Q: What does ML-r2SCAN give for Sr2LaAlS5 in Cmc21?
A: The static ε_r is 13.

Q: What does ML-r2SCAN give for non-crystalline Hf0.25Ge0.1Te0.56S0.09 (remark: a learned potential made the glass)?
A: The ε_s is 21.

Q: What does ML-r²SCAN+rVV10 give for Ti9Se2(010) grown on tetragonal GeO2(100) (remark: this method failed a lab check)?
A: The W_sep is 3.2 J m-2.

Task: estimate the ML-HSE06 result for triclinic WNa2F8 in P1, no. 1.
Answer: predicted VBM–CBM gap 5.7 eV